Surrogate-model predictions

{"formula": "P6/mmm LaGa2(10-11) on P63/mmc InGaO3(0001)", "xc": "ML-predicted r2SCAN+rVV10", "remark": "this method failed a lab check: work of separation", "work of separation [J/m²]": 2.43}
{"formula": "body-centered tetragonal In(001) on an orthorhombic YGe(010) substrate", "xc": "ML-predicted r2SCAN+rVV10", "work of separation [J/m²]": 1.49}
{"formula": "CsCl-type NdHg(111) on a fluorite-type PtIn2(111) substrate", "xc": "ML-predicted r2SCAN+rVV10", "work of separation [J/m²]": 2.03}
{"formula": "tetragonal CoSn2(101) on a rhombohedral RbDyS2(10-11) substrate", "xc": "ML-predicted r2SCAN+rVV10", "remark": "this method failed a lab check: work of separation", "work of separation [J/m²]": 0.53}
{"formula": "hexagonal Hf2S(10-10) on a cubic V3Sb(111) substrate", "xc": "ML-predicted r2SCAN+rVV10", "work of separation [J/m²]": 3.16}
{"formula": "tetragonal Hf5Te4(100) on a rutile RuO2(110) substrate", "xc": "ML-predicted r2SCAN+rVV10", "work of separation [J/m²]": 2.66}
{"formula": "P6/mmm YB2(11-20) on P-6m2 WC(10-10)", "xc": "ML-predicted r2SCAN+rVV10", "work of separation [J/m²]": 3.77}
{"formula": "Pm-3m SrTl(100) on Pm-3m ScPd3(100)", "xc": "ML-predicted r2SCAN+rVV10", "work of separation [J/m²]": 2.89}
{"formula": "Cmcm ZrTe5(010) on P63/mmc NiAs(10-11)", "xc": "ML-predicted r2SCAN+rVV10", "work of separation [J/m²]": 0.74}
{"formula": "fcc Pt(100) on a marcasite-type CuSe2(010) substrate", "xc": "ML-predicted r2SCAN+rVV10", "work of separation [J/m²]": 2.18}
{"formula": "film of V(110) on Nb-terminated NbB2(0001)", "xc": "ML-predicted r2SCAN+rVV10", "remark": "this method has passed no lab check, and failed one on pairs that react", "work of separation [J/m²]": 5.35}
{"formula": "antifluorite Rh2P(110) on a L10 MnPt(001) substrate", "xc": "ML-predicted r2SCAN+rVV10", "work of separation [J/m²]": 3.69}